{"formula": "rhombohedral Sr3InCrO6", "sg": "#167", "xc": "ML-r2SCAN+U shifted to the HSE06 gap", "refractive index n (λ → ∞)": 1.95}
{"formula": "Ba2Si", "sg": "Fm-3m", "xc": "ML-r2SCAN shifted to the HSE06 gap", "refractive index n (λ → ∞)": 3.82}
{"formula": "hexagonal Rb3Ga2F9", "sg": "#194", "xc": "ML-r2SCAN shifted to the HSE06 gap", "refractive index n (λ → ∞)": 1.443}
{"formula": "monoclinic PuSn7O16", "sg": "#12", "xc": "ML-r2SCAN shifted to the HSE06 gap", "refractive index n (λ → ∞)": 1.96}
{"formula": "trigonal Mg3SnI8", "sg": "#147", "xc": "ML-r2SCAN+rVV10 shifted to the HSE06 gap", "refractive index n (λ → ∞)": 2.22}
{"formula": "orthorhombic Cs3Sr2Br3Cl4", "sg": "#71", "xc": "ML-r2SCAN+rVV10 shifted to the HSE06 gap", "refractive index n (λ → ∞)": 1.62}
{"formula": "tetragonal Na4OBr2", "sg": "#139", "xc": "ML-r2SCAN+rVV10 shifted to the HSE06 gap", "refractive index n (λ → ∞)": 1.66}
{"formula": "monoclinic NaNdV2O7", "sg": "#14", "xc": "ML-r2SCAN shifted to the HSE06 gap", "refractive index n (λ → ∞)": 1.97}
{"formula": "Cs3NaMo2O8", "sg": "P-3m1", "xc": "ML-r2SCAN shifted to the HSE06 gap", "refractive index n (λ → ∞)": 1.78}
{"formula": "Be2PtO4", "sg": "Pbam", "xc": "ML-r2SCAN shifted to the HSE06 gap", "refractive index n (λ → ∞)": 2.19}
{"formula": "monoclinic SrTiN2", "sg": "#13", "xc": "ML-r2SCAN shifted to the HSE06 gap", "refractive index n (λ → ∞)": 2.51}
{"formula": "K2In2SnS6", "sg": "C2/m", "xc": "ML-r2SCAN shifted to the HSE06 gap + spin-orbit coupling", "refractive index n (λ → ∞)": 2.30}
{"formula": "cubic Ra3Te4O12", "sg": "#204", "xc": "ML-r2SCAN shifted to the HSE06 gap", "refractive index n (λ → ∞)": 2.05}
{"formula": "monoclinic TiTm(AsO4)3", "sg": "#12", "xc": "ML-r2SCAN+U shifted to the HSE06 gap", "refractive index n (λ → ∞)": 1.79}
{"formula": "cubic RbPaCl6", "sg": "#216", "xc": "ML-r2SCAN+rVV10 shifted to the HSE06 gap", "refractive index n (λ → ∞)": 1.72}
{"formula": "YCdRhO4", "sg": "Imma", "xc": "ML-r2SCAN shifted to the HSE06 gap", "refractive index n (λ → ∞)": 2.19}